# Properties predicted by machine learning for real and hypothetical materials (not calculations)

Crystal; Space group; Theory; Remark; Result
tetragonal V₇Co₃PC₂; I4/mmm; ML-r²SCAN; -; intrinsic resistivity at 300 K 109 micro-ohm cm
β-Al₁.₂₅In₀.₅Ga₀.₂₅O₃/β-(Al₀.₇₅Ga₀.₂₅)₂O₃, coherently strained to (010)-oriented β-Al₀.₂₅In₀.₂₅Ga₁.₅O₃; -; an ML model of a dielectric-dependent hybrid + SOC; this method failed a lab check; valence band offset ΔEv (positive if lower in β-Al₁.₅Ga₀.₅O₃) 0.0 eV